Compound; Space group; Functional; Static k value
SrNiHf7O16; R3, no. 146; ML-r2SCAN meta-GGA; 20.6